# Approximate values from a learned model (not calculations)

## ordered Cs$_{2}$TiBr$_{1.5}$Cl$_{4.5}$O$_{18}$ (No. 148)
ML-r²SCAN shifted to the HSE06 gap results
predicted optical absorption onset relative to E$_{g}$: 0.000 eV